Machine-learning estimates, not calculations

With ML-predicted r2SCAN+rVV10, we obtain for the Pt3Ge2(100)/MgBe2N2(0001) interface (remark: this method failed a lab check: work of separation) a work of separation of 1.34 J/m². With ML-predicted r2SCAN+rVV10, we obtain for the Pd(110)/BaS3(100) interface (remark: this method failed a lab check: work of separation) a work of separation of 2.1 J/m². Calculations on the Ti3SiC2(10-12)/Ru(10-11) interface with ML-predicted r2SCAN+rVV10 yield a work of separation of 4.47 J/m². With ML-predicted r2SCAN+rVV10, we obtain for the TiC(100)/Rb2Se(111) interface (remark: this method failed a lab check: work of separation) a work of separation of 0.24 J/m². Calculations on the YNi2(100)/LaSn3(100) interface with ML-predicted r2SCAN+rVV10 yield a work of separation of 2.79 J/m². Calculations on P-6m2 ZrTe(10-11) on I4/mmm La2BiO2(103) with ML-predicted r2SCAN+rVV10 yield a work of separation of 1.63 J/m². Calculations on the MoSi2(001)/TiTc(100) interface with ML-predicted r2SCAN+rVV10 yield a work of separation of 6.6 J/m². Calculations on the Cu2CdSiS4(110)/BaS(100) interface with ML-predicted r2SCAN+rVV10 yield a work of separation of 0.47 J/m². Calculations on the LaH2(111)/BeS(110) interface with ML-predicted r2SCAN+rVV10 (remark: this method failed a lab check: work of separation) yield a work of separation of 1.05 J/m². With ML-predicted r2SCAN+rVV10, we obtain for the AgGaS2(101)/BaHfN2(001) interface a work of separation of 0.73 J/m². Calculations on P42/nmc ZrO2(100) on Cmc21 Si2N2O(110) with ML-predicted r2SCAN+rVV10 yield a work of separation of 2.5 J/m². With ML-predicted r2SCAN+rVV10, we obtain for the TaGe2(10-10)/CrB(021) interface a work of separation of 4.13 J/m².